Approximate values: calculated results with some random noise added.

Estimated binding energy (positive if they attract) (F_O(+1) + v_Mg(-1) → F_O–v_Mg(0)) for a defect pair of a Mg vacancy and a F-for-O substitution in rock salt MgO (approximate r2SCAN meta-GGA): about 0.90 eV.
The value we adopt for the approximate r2SCAN with HSE06 band edges electron barrier of a film of Zr3Cu4Si2 on gallium arsenide (100) (remark: this method failed its lab check) is about 0.65 eV.
With the approximate r2SCAN meta-GGA functional, the transition level above valence band (+1/0) for a defect pair of an O vacancy and an O vacancy in tetragonal ZrSiO4 (I41/amd) works out to 3.33 eV.
The entry for diffusion of Ru-site Mn via Ru vacancies in hcp Ru records the approximate r2SCAN meta-GGA vacancy formation energy as about 3.18 eV.
Property: transition level below conduction band (0/-1); system: a La-for-Hf substitution in baddeleyite-type HfO2; approximate HSE06 hybrid DFT value: 5.00 eV.
